Estimates, from a fitted model

For each compound: ML-estimated volume per atom [Å³]; ML-estimated formation enthalpy [eV/atom]; ML-estimated melting point [K]; ML-estimated bulk modulus [GPa]; ML-estimated Debye temperature [kelvin]
BrH₃O₄Te₄ = 17.5, -0.72, 634, 25, 200
Pd₂As₂O₇ = 14.0, -1.08, 1038, 35, 265
NiH₂C₆BrCl₂ = 16.3, -0.07, 611, 12, 207
Sr₅Bi₃ = 38, -0.98, 1596, 33, 170
CrSi₂MoHO₉ = 12.4, -2.40, 1321, 67, 489
RbBa3LiB2O7 = 15.5, -2.87, 1503, 60, 293
CaGa6 (P4/nbm) = 20, -0.27, 725, 56, 277
ClO₄Sc₃ = 14.1, -3.67, 2346, 120, 542